# Learned estimates of DFT results for known or invented materials

When ZnGa4As4O (R3m) is calculated with ML-DD-RSH-CAM with spin-orbit coupling, the estimated band gap is 0.87 eV. When orthorhombic CaO$_{7}$S$_{8}$SrZr$_{2}$ (Imm2) is calculated with ML-DD-r2SCANH with spin-orbit coupling, the estimated band gap is 3.68 eV. When monoclinic Al$_{4}$AsGe$_{2}$N$_{9}$Zn$_{2}$ (Cc) is calculated with ML-G0W0 with spin-orbit coupling, the estimated band gap is 3.76 eV. When Zn3AsIBr2 (Pm) is calculated with ML-DD-RSH-CAM with spin-orbit coupling, the estimated band gap is 2.94 eV. We ran ML-HSE on monoclinic F$_{5}$Ni$_{3}$S (P2$_{1}$) and found that its estimated band gap is 2.55 eV. We ran an ML model of an optimally tuned hybrid with spin-orbit coupling on triclinic C$_{15}$H$_{12}$CoN$_{6}$O$_{3}$ (P$\bar{1}$) and found that its estimated band gap is 4.37 eV. When orthorhombic nitric acid monohydrate (Pna2$_{1}$) is calculated with ML-HSE, the estimated band gap is 5.88 eV. We ran ML-HSE on triclinic BeCd$_{7}$F$_{48}$Nb$_{8}$ (P1) and found that its estimated band gap is 1.66 eV. We ran an ML model of an optimally tuned hybrid on triclinic As$_{2}$Ba$_{3}$Mg$_{3}$O$_{13}$W$_{3}$ (P$\bar{1}$) and found that its estimated band gap is 2.59 eV. When orthorhombic Hg$_{2}$Rb$_{2}$Sb$_{4}$SnZn (C222) is calculated with ML-HSE, the estimated band gap is 0.04 eV. When rhombohedral F$_{14}$Fe$_{2}$Mn$_{2}$Pa (R3c) is calculated with ML-HSE, the estimated band gap is 2.25 eV. When triclinic Al$_{14}$O$_{24}$W (P1) is calculated with ML-HSE, the estimated band gap is 4.07 eV. When Ce3AsN5 (I4/mcm) is calculated with ML-HSE, the estimated band gap is 0.18 eV. We ran ML-HSE on trigonal CaO$_{6}$PtTe (P312) and found that its estimated band gap is 4.11 eV. When monoclinic C$_{4}$H$_{14}$O$_{8}$P$_{2}$Zn (C2/c) is calculated with ML-HSE, the estimated band gap is 7.19 eV. We ran ML-GW (G0W0@r2SCAN) on hexagonal AuBa$_{3}$Ra$_{2}$Sb$_{3}$ (P6$_{3}$/mcm) and found that its estimated band gap is 1.08 eV.